Machine-learning estimates for known or invented materials (not calculations):

We ran ML-r2SCAN+rVV10 on Si30H20Cd3N14O12 [P-1] and found that its estimated change in the smallest direct energy gap per unit volumetric strain is 1.40 eV.